Estimated by a model fitted to DFT

Q: What does estimated r²SCAN+rVV10 give for LaRu$_2$(110) (Fd-3m) on top of ScB$_{12}$(110) (Fm-3m)?
A: The work of separation is 5.07 J m⁻².

Q: What does estimated r²SCAN+rVV10 give for Fm-3m KBr(100) on Pnma TlF3(010)?
A: The work of separation is 0.48 J m⁻².

Q: What does estimated r²SCAN+rVV10 give for SrHg(110) (Pm-3m) on top of TmN(100) (Fm-3m) (remark: this method failed a lab check: work of separation)?
A: The work of separation is 1.16 J m⁻².

Task: estimate the estimated r²SCAN+rVV10 result for CoB(110) (Pnma) on top of Al(100) (Fm-3m).
Answer: work of separation 3.61 J m⁻²

Q: What does estimated r²SCAN+rVV10 give for BaTiO$_3$(100) (Amm2) on top of Ca$_4$P$_2$O(001) (I4/mmm)?
A: The work of separation is 1.6 J m⁻².

Q: What does estimated r²SCAN+rVV10 give for Y$_2$BiO$_2$(001) (I4/mmm) on top of CaZrO$_3$(001) (Pnma) (remark: this method failed a lab check: work of separation)?
A: The work of separation is 1.38 J m⁻².

Task: estimate the estimated r²SCAN+rVV10 result for InSe(0001) (P-6m2) on top of BaCu$_2$S$_2$(100) (Pnma).
Answer: work of separation 0.54 J m⁻²

Q: What does estimated r²SCAN+rVV10 give for AlN(10-10) (P6$_3$mc) on top of BeS(100) (F-43m)?
A: The work of separation is 1.96 J m⁻².

Q: What does estimated r²SCAN+rVV10 give for Hf$_3$Te$_2$(001) (I4/mmm) on top of PrBr$_3$(10-11) (P6$_3$/m) (remark: this method failed a lab check: work of separation)?
A: The work of separation is 0.2 J m⁻².

Task: estimate the estimated r²SCAN+rVV10 result for Ni$_3$N(0001) (P6$_3$22) on top of HfTe$_5$(010) (Cmcm).
Answer: work of separation 1.37 J m⁻²

Task: estimate the estimated r²SCAN+rVV10 result for NiSb(10-11) (P6$_3$/mmc) on top of Ga$_2$Se$_3$(010) (Cc) (remark: this method failed a lab check: work of separation).
Answer: work of separation 1.2 J m⁻²

Task: estimate the estimated r²SCAN+rVV10 result for P63/mmc Dy(10-10) on Pnma SrRuO3(010).
Answer: work of separation 5.12 J m⁻²